# Surrogate-model predictions

- U2SrK2Se6 [C2/m]: ML-r²SCAN+rVV10 hole effective mass 7.8 m0
- MnZrEuLaO6 [P-1]: ML-r²SCAN+U hole effective mass 6.1 m0
- PIn3S4 [P2/m]: ML-r²SCAN+rVV10 hole effective mass 0.82 m0
- C2H12Cl6N2Si [Pnnm]: ML-r²SCAN+rVV10 hole effective mass 7.1 m0
- ThCa3Li4Rb7Cl21 [Amm2]: ML-r²SCAN+rVV10 hole effective mass 6.1 m0
- SnTiAg2Te4 [Pmn2_1]: ML-DFT-r2SCAN hole effective mass 0.76 m0
- Ti2AgNdO6 [Pmc2_1]: ML-DFT-r2SCAN hole effective mass 5.7 m0
- CsPb(BF4)3 [Cm]: ML-DFT-r2SCAN hole effective mass 14.0 m0
- RhNb2Y3O15 [R3m]: ML-DFT-HSE06 hole effective mass 8.2 m0
- Be3MgO4 [P3_1]: ML-r²SCAN+rVV10, without spin-orbit coupling, averaged at 300 K, over all directions average effective mass of holes 3.4 m0
- Mo4Ni2Rb3I3O23 [P2_1/c]: ML-DFT-r2SCAN hole effective mass 12.0 m0
- C4H2ClN3O2 [P-1]: ML-r²SCAN+rVV10 hole effective mass 6.2 m0
- NaVPO4F [P-1]: ML-r²SCAN+U hole effective mass 6.3 m0
- Dy3O4I [P4/mmm]: ML-DFT-r2SCAN hole effective mass 0.97 m0
- KClO2F2 [P-3]: ML-DFT-r2SCAN hole effective mass 8.2 m0
- PbCu3P4O14 [P2_1/c]: ML-r²SCAN+U hole effective mass 9.8 m0